Calculated results with some random noise added

Q: What does approximate HSE06 give for a complex of the F-on-O substitution and the Ti_Hf substitutional defect at nearest-neighbour separation in monoclinic HfO2?
A: The binding energy associated with F_O(+1) + Ti_Hf(-2) → F_O–Ti_Hf(-1) is 1.01 eV.

Task: estimate the approximate HSE06 result for Se on Si's site next to interstitial O in Si-I.
Answer: Fermi-level-dependent binding energy at the valence band's top 0.31 eV

Task: estimate the approximate HSE06 result for the Sn_Ge-Sn_Ge pair in diamond-cubic Ge.
Answer: binding energy when E_F lies at the conduction band's bottom -0.5 eV

Task: estimate the approximate HSE06 result for the Sn_Si-V_O complex in low quartz (SiO2).
Answer: equilibrium binding energy at mid-gap 2.41 eV

Task: estimate the approximate HSE06 result for the nearest-neighbour pair of the V_O defect and the Sn vacancy in rutile SnO2 (remark: v_O–v_Sn(+2) can rearrange into a lower defect; the host may rearrange around v_O–v_Sn(+2); a lower state of v_O–v_Sn(+2) may be missing; v_O–v_Sn can rearrange into a lower defect; v_Sn(0) can rearrange into a lower defect; the host may rearrange around v_Sn(0); v_Sn can rearrange into a lower defect).
Answer: energy released by the reaction v_O(+2) + v_Sn(0) → v_O–v_Sn(+2) 2.11 eV

Q: What does approximate HSE06 give for interstitial H with a vacancy left by a missing Al atom as its nearest neighbour in corundum (Al2O3) (remark: v_Al can rearrange into a lower defect)?
A: The binding energy (positive if they attract) (Fermi level at mid-gap) is 2.88 eV.

Task: estimate the approximate HSE06 result for a complex of substitutional Li on the Mg sublattice and N on the O site in rock-salt MgO.
Answer: binding energy (positive if they attract) (Li_Mg(-1) + N_O(+1) → Li_Mg–N_O(0)) 1.01 eV

Q: What does approximate HSE06 give for the Be_Ga-Be_Ga complex in β-Ga2O3?
A: The reaction energy gain for Be_Ga(-1) + Be_Ga(0) → Be_Ga–Be_Ga(-1) is 0.83 eV.

Q: What does approximate HSE06 give for a complex of C replacing an O atom and a Hf atom occupying an In site in c-In2O3 (remark: C_O–Hf_In(+2) has rearranged away from the named sites)?
A: The energy lowering upon pairing, C_O(+2) + Hf_In(+1) + e⁻ → C_O–Hf_In(+2) is -0.59 eV.

Task: estimate the approximate HSE06 result for a silicon atom occupying a hafnium site beside a silicon atom occupying a hafnium site in HfZrO4 (Pc) (an ordered alloy) (remark: some electrons of Si_Hf–Si_Hf(-2) may be the host's own).
Answer: binding energy of the -2 complex 1.57 eV

Task: estimate the approximate HSE06 result for Ca on Al's site next to Ga on Al's site in wurtzite AlN (P63mc).
Answer: charge-conserving binding energy for Ca_Al(0) + Ga_Al(0) → Ca_Al–Ga_Al(0) -0.23 eV

Q: What does approximate HSE06 give for a complex of substitutional Sb on the Si site and B at a site normally held by Si at nearest-neighbour separation in zinc-blende SiGe (an ordered alloy) (remark: B_Si(-1) can rearrange into a lower defect)?
A: The binding energy (positive if they attract) (between neutral defects) is 1.98 eV.

Q: What does approximate HSE06 give for P replacing a Ge atom next to a vacant O site in quartz-type GeO2 (remark: the host may rearrange around P_Ge(-1))?
A: The binding energy of the pair in charge state -1 is -0.03 eV.

Task: estimate the approximate HSE06 result for interstitial C next to interstitial C in diamond.
Answer: pair binding energy (C_i(-1) + C_i(0) → C_i–C_i(-1)) 6.45 eV

Task: estimate the approximate HSE06 result for a complex of La at a Zr site and La in place of one Zr atom in monoclinic ZrO2 (P21/c).
Answer: binding energy evaluated at mid-gap 0.28 eV

Q: What does approximate HSE06 give for As on N's site next to Cd on Ga's site in α-GaN (remark: As_N–Cd_Ga(+3) can rearrange into a lower defect; As_N–Cd_Ga can rearrange into a lower defect)?
A: The binding energy (positive if they attract) (Fermi level at the valence band's top) is 1.72 eV.

Task: estimate the approximate HSE06 result for a H_i interstitial beside a vacancy on the In site in crystalline InGaZnO4, with Ga and Zn ordered in rows (remark: v_In–H_i(+2) can rearrange into a lower defect; the host may rearrange around v_In–H_i(+2); the host may rearrange around v_In(0)).
Answer: equilibrium binding energy at the valence band's top 2.2 eV

Task: estimate the approximate HSE06 result for gallium substituting for silicon paired with substitutional gallium on the silicon sublattice in 4H-SiC.
Answer: charge-neutral pair binding energy 0.59 eV

Q: What does approximate HSE06 give for a vacancy left by a missing O atom next to substitutional Li on the Zn site in wurtzite ZnO (P63mc) (remark: a level of Li_Zn(0) may be missing; Li_Zn probably holds its hole too weakly here)?
A: The Fermi-level-dependent binding energy at the valence band's top is 1.16 eV.

Task: estimate the approximate HSE06 result for a single Se atom replacing As immediately neighbouring a vacancy left by a missing Ga atom in zinc-blende GaAs (remark: v_Ga can rearrange into a lower defect).
Answer: defect-pair binding energy for Se_As(+1) + v_Ga(-1) → Se_As–v_Ga(0) 0.87 eV

Q: What does approximate HSE06 give for the nearest-neighbour pair of C substituting for N and a single H interstitial in β-Si3N4?
A: The binding energy (positive if they attract) (C_N(-1) + H_i(+1) → C_N–H_i(0)) is 2.18 eV.